Estimates for ideal, clean interfaces

With ML-predicted r²SCAN+rVV10, we obtain for the SiC(110) (F-43m)/pyrochlore Lu2Sn2O7(110) interface an ideal work of separation of 1.7 J m⁻².